ML-r²SCAN+rVV10 predicts that Ni(001) on WO₂(100) (tugarinovite structure) (remark: this method failed a lab check) has a work of separation of 2.39 J/m².
ML-r²SCAN+rVV10 predicts that CoAl(110) on NbN(110) (rock salt structure) (remark: this method failed a lab check) has a work of separation of 3.35 J/m².
ML-r²SCAN+rVV10 predicts that Pt₃Sn(111) on WSi₂(110) (molybdenum disilicide structure) (remark: this method failed a lab check) has a work of separation of 3.58 J/m².
ML-r²SCAN+rVV10 predicts that Pt(001) on MoO₃(100) (molybdite structure) (remark: this method failed a lab check) has a work of separation of 0.69 J/m².
ML-r²SCAN+rVV10 gives Nb(110) on PtSi(011) (MnP structure) (remark: this method failed a lab check) a work of separation of 3.72 J/m².
ML-r²SCAN+rVV10 gives Al(111) on SrHfO3(001) (orthorhombic perovskite structure) (remark: this method failed a lab check) a work of separation of 1.28 J/m².
ML-r²SCAN+rVV10 predicts that CoAl(110) on LaScO3(010) (orthorhombic perovskite structure) (remark: this method failed a lab check) has a work of separation of 1.44 J/m².
ML-r²SCAN+rVV10 predicts that Pb(111) on CaMoO₄(001) (scheelite structure) (remark: this method failed a lab check) has a work of separation of 0.32 J/m².